ML-r2SCAN meta-GGA gives LaHf$_2$Al$_3$ (P4/mmm) an interband ε$_2$ at 0.5 eV of 50.
ML-DD-r2SCANH with spin-orbit coupling gives C$_9$H$_{11}$IO$_3$ (P-1) a bandgap difference (lowest direct − fundamental, DD-r2SCANH) of 0.050 eV.
ML-r2SCAN meta-GGA gives MoMn$_2$P$_4$ (Immm) a net magnetization of 0.001 μB per atom.
ML-r2SCAN meta-GGA predicts that Tm$_5$PbGe$_2$ (I4/mcm) has a perceptual lightness L* of 73.7.
ML-r2SCAN meta-GGA predicts that Al$_7$Zn$_7$Fe (P-43m) has a net magnetization of 0.001 μB per atom.
ML-r2SCAN meta-GGA gives BaPS3 (P1) (at 300 K) a κ$_{lat}$ of 1.07 W/(m·K).
ML-r2SCAN meta-GGA gives Sr$_2$Ca$_6$Ni (Fm-3m) an interband ε$_2$ at 5 eV of 1.72.
ML-r2SCAN meta-GGA predicts that ZnCo$_6$Cr (Amm2) has a plasmonic FOM (−Re ε/Im ε) at 633 nm of 0.28.
ML-r2SCAN meta-GGA predicts that Pt8RhSb2 (P41212) has an atomization energy per atom of 5.28 eV per atom.
ML-r2SCAN meta-GGA predicts that ScAg2Zn (Fm-3m) has an atomization energy per atom of 2.99 eV per atom.
ML-r2SCAN meta-GGA predicts that Y4Rh2IrCu (P4/mmm) has a VLT (10 nm film) of 44.8 %.
ML-r2SCAN meta-GGA predicts that La$_8$Pr$_9$Ga$_6$Ir$_{21}$Ru$_6$ (R-3m) has an interband ε$_2$ at 0.5 eV of 80.
ML-r2SCAN meta-GGA gives Y5HfPt2 (Pbam) a solar absorptance of an opaque sample of 44.0 %.
ML-r2SCAN meta-GGA predicts that Hf$_5$Co$_2$Cu (I4/mcm) has an energy of formation including the spin-orbit interaction of -0.19 eV per atom.
ML-r2SCAN meta-GGA gives LaAg7Pt5 (Imm2) an absorption cross section per unit volume of a small sphere in water from 400 to 700 nm of 18.7 μm²/μm³.
ML-r2SCAN meta-GGA gives SrPtCu$_6$ (P4/mmm) a VLT (10 nm film) of 32.2 %.
ML-r2SCAN+rVV10 predicts that copper disulfide (P-3m1) has an interband ε$_2$ at 3 eV of 4.72.
ML-r2SCAN+rVV10 predicts that Ir$_2$As$_2$TeSe (P2$_1$) has a spacing between the uppermost valence band and the next one of like spin of 0.101 eV.
ML-r2SCAN+rVV10 gives bismuth oxide fluoride (P4/nmm) (300 K) a median mean free path of heat carriers of 5.6 nm.
ML-HSE06 hybrid DFT predicts that BeCdS$_2$ (Pna2$_1$) has a net magnetization of 0.000 μB per atom.
ML-r2SCAN meta-GGA gives Ba$_2$Ge$_7$O$_{16}$ (R-3) a gap to the next-higher conduction band of 1.81 eV.
ML-r2SCAN+U shifted to the HSE06 gap gives K$_2$Co(NO$_3$)$_4$ (P2/m) a birefringence in the long-wavelength limit of 0.105.
ML-r2SCAN meta-GGA predicts that KMgInF6 (Imma) has an electronic band gap at the r2SCAN level without SOC of 5.63 eV.
ML-r2SCAN+rVV10 predicts that a-Si$_{0.69}$B$_{0.31}$O$_{1.001}$N$_{0.563}$ (remark: a learned potential made the glass) has an average coordination number of the cations of 3.64.